Machine-learning estimates, not calculations

ML-estimated r2SCAN+rVV10 gives low-pressure Mg3BN3(10-10) on a zinc-blende BN(110) substrate a work per unit area to separate the interface into two free surfaces of 1.24 J/m².
ML-estimated r2SCAN+rVV10 predicts that I4/mcm Ta2B(101) on I4/mcm TiSb2(110) has a work per unit area to separate the interface into two free surfaces of 3.22 J/m².
ML-estimated r2SCAN+rVV10 predicts that MAX-phase Zr2InN(0001) on a tetragonal SnO2(110) substrate (remark: this method failed a lab check: work of separation) has a work per unit area to separate the interface into two free surfaces of 4.99 J/m².
ML-estimated r2SCAN+rVV10 predicts that monoclinic Hf2Te(100) on a rhombohedral MgTiO3(10-14) substrate (remark: this method failed a lab check: work of separation) has a work per unit area to separate the interface into two free surfaces of 1.34 J/m².
ML-estimated r2SCAN+rVV10 predicts that tetragonal Pd4S(001) on an A15 Nb3Te(110) substrate has a work per unit area to separate the interface into two free surfaces of 5.39 J/m².
ML-estimated r2SCAN+rVV10 predicts that chalcopyrite CuInTe2(103) on a rhombohedral CuInO2(11-20) substrate has a work per unit area to separate the interface into two free surfaces of 0.94 J/m².
ML-estimated r2SCAN+rVV10 gives cubic SrZrO3(110) on a cubic VFeSb(110) substrate a work per unit area to separate the interface into two free surfaces of 2.03 J/m².
ML-estimated r2SCAN+rVV10 gives a film of Cd(0001) on Al-ended Nb2AlC(0001) (remark: this method has passed no lab check, and failed one on pairs that react) a reversible work per unit area to separate the interface into two free surfaces of 1.83 J/m².
ML-estimated r2SCAN+rVV10 predicts that cubic Rb2SnCl6(110) on a cubic HfO2(110) substrate has a work per unit area to separate the interface into two free surfaces of 0.43 J/m².
ML-estimated r2SCAN+rVV10 predicts that tetragonal PdHg(111) on a B1 ThSe(100) substrate has a work per unit area to separate the interface into two free surfaces of 2.16 J/m².
ML-estimated r2SCAN+rVV10 predicts that Pbcn Mo2C(101) on Cmcm CaSO4(100) (remark: this method failed a lab check: work of separation) has a work per unit area to separate the interface into two free surfaces of 0.93 J/m².
ML-estimated r2SCAN+rVV10 predicts that Zr(0001) on MgF2(100) (rutile structure) (remark: this method failed a lab check: a work of adhesion's change between two substrates) has a reversible work per unit area to separate the interface into two free surfaces of 0.86 J/m².
ML-estimated r2SCAN+rVV10 predicts that orthorhombic IrGe(011) on a cubic SnTe(100) substrate (remark: this method failed a lab check: work of separation) has a work per unit area to separate the interface into two free surfaces of 1.34 J/m².
ML-estimated r2SCAN+rVV10 predicts that tetragonal BaO2(001) on an α-B6O(01-12) substrate has a work per unit area to separate the interface into two free surfaces of 3.17 J/m².
ML-estimated r2SCAN+rVV10 gives Cmc21 K2Se3(110) on Fm-3m Na2O(111) a work per unit area to separate the interface into two free surfaces of 0.32 J/m².
ML-estimated r2SCAN+rVV10 gives cubic TaC(100) on a rhombohedral B6P(10-11) substrate (remark: this method failed a lab check: work of separation) a work per unit area to separate the interface into two free surfaces of 2.04 J/m².